Estimates from a network trained on simulations for possibly hypothetical materials (not simulated directly)

At the ML-r²SCAN level, Tc5HfP3 [#11] shows a plasma frequency of 2.45 eV.